crystal & symmetry & functional & states at Fermi level with spin-orbit coupling [per eV per atom] \\
\hline
PtAg$_{2}$Ge$_{9}$ & P4/mmm & ML-r²SCAN & 0.38 \\
TaGe$_{4}$Pd$_{8}$Rh$_{3}$Au$_{5}$ & Pmm2 & ML-r²SCAN & 0.37 \\